Estimated by a model fitted to DFT

monoclinic HfO2, interstitial Hf next to interstitial K by estimated HSE06 => fixed-charge binding energy (q = +3) -0.19 eV